Q: What does ML-r²SCAN+U give for orthorhombic SrNiCrF7 (Pnma) (absolute temperature 300 K)?
A: The lattice thermal conductivity in 100 nm grains is 1.4 W/(m K).

Task: estimate the ML-DFT-r2SCAN result for trigonal Mn2Pb(CN)6 (P-31m) (absolute temperature 300 K).
Answer: lattice thermal conductivity in 100 nm grains 1.3 W/(m K)

Task: estimate the ML-DFT-r2SCAN result for rhombohedral CaRh2SnO6 (R3) (absolute temperature 300 K).
Answer: lattice thermal conductivity in 100 nm grains 9 W/(m K)

Task: estimate the ML-r²SCAN+U result for monoclinic Ag2ZnMnO4 (P2/m) (absolute temperature 300 K).
Answer: lattice thermal conductivity in 100 nm grains 10 W/(m K)

Task: estimate the ML-DFT-r2SCAN result for tetragonal Na5Mg6Zn4Al5S20 (I-4) (absolute temperature 300 K).
Answer: lattice thermal conductivity in 100 nm grains 1.7 W/(m K)

Q: What does ML-DFT-r2SCAN give for La2Zr2O5S2 (I4/mmm) (at 300 K)?
A: The lattice thermal conductivity in 100 nm grains is 5 W/(m K).

Q: What does ML-DFT-r2SCAN give for monoclinic RbNa3Zr14N20 (C2/m) (absolute temperature 300 K)?
A: The lattice thermal conductivity in 100 nm grains is 4.0 W/(m K).

Task: estimate the ML-r²SCAN+rVV10 result for monoclinic NaAgSiS3 (Cc) (absolute temperature 300 K).
Answer: lattice thermal conductivity in 100 nm grains 0.5 W/(m K)

Q: What does ML-r²SCAN+U give for AgHgTiF6 (P312) (at 300 K)?
A: The lattice thermal conductivity in 100 nm grains is 0.8 W/(m K).

Task: estimate the ML-DFT-r2SCAN result for monoclinic Mg2Ge5N8 (Cc) (absolute temperature 300 K).
Answer: lattice thermal conductivity in 100 nm grains 8 W/(m K)

Q: What does ML-DFT-r2SCAN give for orthorhombic Sc2Cd3Rh4O12 (Pnma) (absolute temperature 300 K)?
A: The lattice thermal conductivity in 100 nm grains is 3.6 W/(m K).

Q: What does ML-DFT-r2SCAN give for monoclinic Zr5AlGeBi3O19 (P21/c) (absolute temperature 300 K)?
A: The lattice thermal conductivity in 100 nm grains is 1.8 W/(m K).

Task: estimate the ML-DFT-r2SCAN result for monoclinic SbScO4 (P2/c) (absolute temperature 300 K).
Answer: lattice thermal conductivity in 100 nm grains 9 W/(m K)

Task: estimate the ML-r²SCAN+rVV10 result for monoclinic BaNaScTe3 (P21/m) (absolute temperature 300 K).
Answer: lattice thermal conductivity in 100 nm grains 1.0 W/(m K)

Q: What does ML-r²SCAN+rVV10 give for AgGa2AsS2 (I-4m2) (at 300 K)?
A: The lattice thermal conductivity in 100 nm grains is 1.8 W/(m K).

Q: What does ML-DFT-r2SCAN give for orthorhombic CsMn3AuTe4 (Ima2) (absolute temperature 300 K)?
A: The lattice thermal conductivity in 100 nm grains is 0.33 W/(m K).

Task: estimate the ML-DFT-r2SCAN result for monoclinic CaCoN3 (C2/m) (absolute temperature 300 K).
Answer: lattice thermal conductivity in 100 nm grains 2.4 W/(m K)

Q: What does ML-DFT-r2SCAN give for orthorhombic Ca2AlTaO6 (Fdd2) (absolute temperature 300 K)?
A: The lattice thermal conductivity in 100 nm grains is 2.8 W/(m K).

Task: estimate the ML-r²SCAN+rVV10 result for orthorhombic RbZnScS3 (Cmcm) (absolute temperature 300 K).
Answer: lattice thermal conductivity in 100 nm grains 2.1 W/(m K)

Q: What does ML-DFT-r2SCAN give for tetragonal MgGa2S4 (I-4) (absolute temperature 300 K)?
A: The lattice thermal conductivity in 100 nm grains is 5 W/(m K).

Task: estimate the ML-DFT-r2SCAN result for monoclinic Zr2ZnCu2Sn2Ge3Te8 (C2) (absolute temperature 300 K).
Answer: lattice thermal conductivity in 100 nm grains 1.1 W/(m K)

Q: What does ML-r²SCAN+U give for hexagonal K4NaZn3AgF13 (P6/mmm) (absolute temperature 300 K)?
A: The lattice thermal conductivity in 100 nm grains is 1.0 W/(m K).

Q: What does ML-DFT-r2SCAN give for rhombohedral HoCuO2 (R-3m) (absolute temperature 300 K)?
A: The lattice thermal conductivity in 100 nm grains is 9 W/(m K).

Q: What does ML-r²SCAN+rVV10 give for rhombohedral Bi2Te2S (R-3m) (absolute temperature 300 K)?
A: The lattice thermal conductivity in 100 nm grains is 1.4 W/(m K).

Task: estimate the ML-r²SCAN+rVV10 result for AgInGa4Se8 (P21) (at 300 K).
Answer: lattice thermal conductivity in 100 nm grains 1.1 W/(m K)

Task: estimate the ML-r²SCAN+U result for CrTaO4 (C2/m) (at 300 K).
Answer: lattice thermal conductivity in 100 nm grains 10 W/(m K)

Q: What does ML-DFT-r2SCAN give for triclinic La3Y2At15 (P-1) (absolute temperature 300 K)?
A: The lattice thermal conductivity in 100 nm grains is 0.33 W/(m K).

Q: What does ML-r²SCAN+rVV10 give for α-GaGeTe (absolute temperature 300 K)?
A: The lattice thermal conductivity in 100 nm grains is 7 W/(m K).

Q: What does ML-r²SCAN+rVV10 give for orthorhombic IrSbS4 (Pmc21) (absolute temperature 300 K)?
A: The lattice thermal conductivity in 100 nm grains is 10 W/(m K).

Q: What does ML-r²SCAN+rVV10 give for cubic Cs6InP3 (P-43m) (absolute temperature 300 K)?
A: The lattice thermal conductivity in 100 nm grains is 0.39 W/(m K).

Q: What does ML-DFT-r2SCAN give for Ag3TeP7 (P21/m) (at 300 K)?
A: The lattice thermal conductivity in 100 nm grains is 1.1 W/(m K).

Task: estimate the ML-DFT-r2SCAN result for Ba2PtAmO6 (P63/m) (at 300 K).
Answer: lattice thermal conductivity in 100 nm grains 1.7 W/(m K)